Surrogate-model predictions

Task: estimate the ML-predicted HSE06 result for N at an interstitial site adjacent to the Mn_Al substitutional defect in w-AlN.
Answer: binding energy (positive if they attract) (between neutral defects) 1.7 eV

Task: estimate the ML-HSE06 result for Al on Si's site next to O on Si's site in diamond cubic Si.
Answer: pair binding energy at total charge -1 1.38 eV

Q: What does ML-estimated r2SCAN give for S atom at an interstitial site in the -2 charge state in GaAs (zinc-blende)?
A: The rate-limiting migration barrier is 1.1 eV.

Q: What does ML-r2SCAN give for In in interstitial configuration in the +3 charge state in LaAlO3 (rhombohedral)?
A: The long-range migration barrier is 1.25 eV.

Task: estimate the ML-HSE06 result for S substituting for C paired with an extra, interstitial Na atom in 3C-SiC.
Answer: fixed-charge binding energy (q = +3) -0.99 eV

Task: estimate the ML-predicted HSE06 result for a nearest-neighbor pair of Sb at a Zr site and a Cu_Zr substitution in monoclinic ZrO2.
Answer: pair binding energy (Cu_Zr(-3) + Sb_Zr(-1) → Cu_Zr–Sb_Zr(-4)) -0.13 eV

Q: What does ML-predicted HSE06 give for the first-neighbour pair formed by Hf substituting for Zn and the V_Zn defect in wurtzite ZnO?
A: The binding energy (positive if they attract) (Hf_Zn(+2) + v_Zn(-2) → Hf_Zn–v_Zn(0)) is 2.23 eV.

Q: What does ML-predicted r2SCAN give for the -1 state of interstitial Ga atoms in C [Fd-3m] (diamond-cubic)?
A: The long-range migration barrier is 4.46 eV.

Task: estimate the ML-predicted r2SCAN result for Ba atom at an interstitial site with charge +2 in hexagonal La2O3.
Answer: rate-limiting migration barrier 1.33 eV

Task: estimate the ML-estimated HSE06 result for the 1NN complex of substitutional Al on the Hf site with an extra Be atom between lattice sites in monoclinic HfO2 (remark: shallow levels aren't counted).
Answer: transition level above valence band (+1/-1) 4.72 eV

Q: What does ML-HSE06 give for the Sc_Ga-Zn_Ga pair in zinc-blende GaP?
A: The binding energy (positive if they attract) (Fermi level at the conduction band's bottom) is 0.02 eV.

Task: estimate the ML-estimated HSE06 result for Mg substituting for Si immediately neighbouring Nb occupying one Si site in β-Si3N4.
Answer: binding energy associated with Mg_Si(-2) + Nb_Si(0) → Mg_Si–Nb_Si(-2) 0.27 eV

Q: What does ML-estimated HSE06 give for Sc on Mo's site next to Zr on Mo's site in molybdenite (MoS2) [P63/mmc] (remark: shallow levels aren't counted)?
A: The E(-1/-2) − E_VBM is 0.22 eV.

Task: estimate the ML-HSE06 result for interstitial Be carrying total charge 0 in WS2 (bulk 2H).
Answer: migration energy 0.9 eV

Task: estimate the estimated HSE06 result for a nearest-neighbor pair of a carbon atom at an interstitial site and gallium substituting for silicon in Si2N2O [Cmc21] (remark: shallow levels aren't counted).
Answer: location of ε(+1/0) above the valence band edge 2.06 eV

Task: estimate the ML-predicted r2SCAN result for Fe in interstitial configuration in charge state +1 in α-Al2O3.
Answer: migration barrier 2.71 eV